Machine-learning estimates for known or invented materials (not simulated directly):

Calculations on the Al$_{0.125}$Ga$_{0.875}$As$_{0.5625}$Sb$_{0.4375}$/In$_{0.4375}$Ga$_{0.5625}$As$_{0.75}$Sb$_{0.25}$ heterojunction, coherently strained to (001)-oriented InAs with ML-HSE06+SOC (remark: this method failed a lab check) yield an electron barrier from the first layer into the second of -0.34 eV.
With ML-HSE06+SOC, we obtain for the AlAs$_{0.875}$P$_{0.125}$/Al$_{0.125}$Ga$_{0.875}$As$_{0.9375}$Sb$_{0.0625}$ heterojunction, coherently strained to (001)-oriented GaAs (remark: this method failed a lab check) an electron barrier from the first layer into the second of 0.03 eV.
Calculations on the MgS$_{0.1875}$Se$_{0.8125}$/In$_{0.0625}$Al$_{0.9375}$As heterojunction, coherently strained to (001)-oriented InAs$_{0.3125}$P$_{0.6875}$ with ML-HSE06+SOC (remark: this method failed a lab check) yield an electron barrier from the first layer into the second of -0.26 eV.
With ML-HSE06+SOC, we obtain for the In$_{0.4375}$Ga$_{0.5625}$As/In$_{0.25}$Al$_{0.75}$As$_{0.5}$Sb$_{0.5}$ heterojunction, coherently strained to (001)-oriented In$_{0.625}$Al$_{0.375}$As (remark: this method failed a lab check) an electron barrier from the first layer into the second of 1.04 eV.
Calculations on the In$_{0.3125}$Ga$_{0.6875}$As$_{0.125}$P$_{0.875}$/ZnS$_{0.625}$Se$_{0.125}$Te$_{0.25}$ heterojunction, coherently strained to (001)-oriented GaAs with ML-HSE06+SOC (remark: this method failed a lab check) yield an electron barrier from the first layer into the second of 0.04 eV.
With ML-HSE06+SOC, we obtain for Al0.25Ga0.75Sb/In0.5625Ga0.4375Sb on In0.5625Ga0.4375Sb(110) (remark: this method failed a lab check) an electron barrier from the first layer into the second of -0.12 eV.
With ML-HSE06+SOC, we obtain for the In$_{0.5}$Al$_{0.3125}$Ga$_{0.1875}$Sb/InSb heterojunction, coherently strained to (001)-oriented InSb (remark: this method failed a lab check) an electron barrier from the first layer into the second of -0.25 eV.
Calculations on the CdS$_{0.125}$Se$_{0.875}$/In$_{0.3125}$Al$_{0.6875}$As$_{0.4375}$Sb$_{0.5625}$ heterojunction, coherently strained to (001)-oriented GaSb with ML-HSE06+SOC (remark: this method failed a lab check) yield an electron barrier from the first layer into the second of 0.96 eV.
Calculations on the In$_{0.5625}$Al$_{0.3125}$Ga$_{0.125}$P/Zn$_{0.75}$Mg$_{0.25}$Se heterojunction, coherently strained to (110)-oriented GaAs with ML-HSE06+SOC (remark: this method failed a lab check) yield an electron barrier from the first layer into the second of -0.15 eV.
Calculations on the GaAs$_{0.75}$Sb$_{0.25}$/In$_{0.125}$Ga$_{0.875}$P heterojunction, coherently strained to (110)-oriented GaP with ML-HSE06+SOC (remark: this method failed a lab check) yield an electron barrier from the first layer into the second of 0.39 eV.
With ML-HSE06+SOC, we obtain for the In$_{0.4375}$Al$_{0.3125}$Ga$_{0.25}$P/In$_{0.6875}$Ga$_{0.3125}$As$_{0.3125}$P$_{0.6875}$ heterojunction, coherently strained to (001)-oriented InAs (remark: this method failed a lab check) an electron barrier from the first layer into the second of -0.38 eV.
With ML-HSE06+SOC, we obtain for In0.4375Al0.5625As/Al0.8125Ga0.1875As on InP(110) (remark: this method failed a lab check) an electron barrier from the first layer into the second of 0.17 eV.
Calculations on the In$_{0.9375}$Ga$_{0.0625}$As/In$_{0.5625}$Al$_{0.4375}$As$_{0.9375}$P$_{0.0625}$ heterojunction, coherently strained to (001)-oriented GaSb with ML-HSE06+SOC (remark: this method failed a lab check) yield an electron barrier from the first layer into the second of 0.57 eV.
With ML-HSE06+SOC, we obtain for the In$_{0.4375}$Ga$_{0.5625}$As/Zn$_{0.875}$Cd$_{0.125}$S$_{0.3125}$Se$_{0.6875}$ heterojunction, coherently strained to (001)-oriented GaAs (remark: this method failed a lab check) an electron barrier from the first layer into the second of 0.39 eV.
Calculations on the GaAs$_{0.375}$Sb$_{0.625}$/In$_{0.6875}$Ga$_{0.3125}$As heterojunction, coherently strained to (001)-oriented AlAs$_{0.5625}$P$_{0.4375}$ with ML-HSE06+SOC (remark: this method failed a lab check) yield an electron barrier from the first layer into the second of -0.60 eV.
With ML-HSE06+SOC, we obtain for the CdSe$_{0.375}$Te$_{0.625}$/Cd$_{0.375}$Mg$_{0.625}$Te heterojunction, coherently strained to (001)-oriented CdTe (remark: this method failed a lab check) an electron barrier from the first layer into the second of 0.91 eV.
With ML-HSE06+SOC, we obtain for In0.625Ga0.375P0.625Sb0.375/Cd0.8125Mg0.1875S on InAs(001) (remark: this method failed a lab check) an electron barrier from the first layer into the second of 0.03 eV.
Calculations on the GaAs$_{0.0625}$P$_{0.9375}$/In$_{0.5}$Al$_{0.3125}$Ga$_{0.1875}$P heterojunction, coherently strained to (001)-oriented GaP with ML-HSE06+SOC (remark: this method failed a lab check) yield an electron barrier from the first layer into the second of -0.31 eV.
With ML-HSE06+SOC, we obtain for the In$_{0.5}$Ga$_{0.5}$P/Al$_{0.625}$Ga$_{0.375}$As heterojunction, coherently strained to (001)-oriented GaAs (remark: this method failed a lab check) an electron barrier from the first layer into the second of 0.15 eV.
With ML-HSE06+SOC, we obtain for GaAs/Zn0.9375Mg0.0625Se on GaAs(001) (remark: this method failed a lab check) an electron barrier from the first layer into the second of 0.10 eV.
Calculations on the GaAs/GaSb heterojunction, coherently strained to (001)-oriented GaAs with ML-HSE06+SOC (remark: this method failed a lab check) yield an electron barrier from the first layer into the second of 0.19 eV.
With ML-HSE06+SOC, we obtain for the AlAs$_{0.6875}$P$_{0.3125}$/In$_{0.25}$Al$_{0.75}$As$_{0.125}$P$_{0.875}$ heterojunction, coherently strained to (001)-oriented In$_{0.25}$Ga$_{0.75}$As (remark: this method failed a lab check) an electron barrier from the first layer into the second of -0.01 eV.
With ML-HSE06+SOC, we obtain for the AlAs/In$_{0.125}$Al$_{0.875}$As$_{0.9375}$Sb$_{0.0625}$ heterojunction, coherently strained to (001)-oriented InP (remark: this method failed a lab check) an electron barrier from the first layer into the second of 0.13 eV.
Calculations on In0.4375Ga0.5625Sb/In0.6875Al0.3125As0.5Sb0.5 on In0.25Al0.75Sb(001) with ML-HSE06+SOC (remark: this method failed a lab check) yield an electron barrier from the first layer into the second of -0.07 eV.
Calculations on the In$_{0.1875}$Ga$_{0.8125}$As$_{0.5625}$P$_{0.4375}$/In$_{0.1875}$Ga$_{0.8125}$As heterojunction, coherently strained to (001)-oriented InP with ML-HSE06+SOC (remark: this method failed a lab check) yield an electron barrier from the first layer into the second of -0.23 eV.
With ML-HSE06+SOC, we obtain for the InAs/In$_{0.25}$Al$_{0.75}$As$_{0.4375}$Sb$_{0.5625}$ heterojunction, coherently strained to (001)-oriented In$_{0.25}$Al$_{0.75}$Sb (remark: this method failed a lab check) an electron barrier from the first layer into the second of 1.17 eV.
Calculations on the Si$_{0.375}$Ge$_{0.625}$/MgS heterojunction, coherently strained to (110)-oriented Si with ML-HSE06+SOC (remark: this method failed a lab check) yield an electron barrier from the first layer into the second of 0.46 eV.
Calculations on the Si$_{0.46875}$Ge$_{0.53125}$/Si$_{0.15625}$Ge$_{0.84375}$ heterojunction, coherently strained to (110)-oriented Si$_{0.75}$Ge$_{0.25}$ with ML-HSE06+SOC (remark: this method failed a lab check) yield an electron barrier from the first layer into the second of 0.06 eV.
With ML-HSE06+SOC, we obtain for the In$_{0.25}$Ga$_{0.75}$Sb/In$_{0.5625}$Al$_{0.4375}$As heterojunction, coherently strained to (001)-oriented In$_{0.6875}$Ga$_{0.3125}$As (remark: this method failed a lab check) an electron barrier from the first layer into the second of -0.33 eV.
Calculations on the In$_{0.375}$Al$_{0.625}$Sb/In$_{0.5}$Al$_{0.5}$As heterojunction, coherently strained to (110)-oriented InAs$_{0.1875}$Sb$_{0.8125}$ with ML-HSE06+SOC (remark: this method failed a lab check) yield an electron barrier from the first layer into the second of -1.11 eV.
Calculations on the In$_{0.3125}$Ga$_{0.6875}$As$_{0.6875}$Sb$_{0.3125}$/AlAs heterojunction, coherently strained to (110)-oriented InAs with ML-HSE06+SOC (remark: this method failed a lab check) yield an electron barrier from the first layer into the second of 0.65 eV.
Calculations on the Al$_{0.6875}$Ga$_{0.3125}$P/AlAs$_{0.5}$P$_{0.5}$ heterojunction, coherently strained to (001)-oriented GaAs$_{0.6875}$P$_{0.3125}$ with ML-HSE06+SOC (remark: this method failed a lab check) yield an electron barrier from the first layer into the second of 0.05 eV.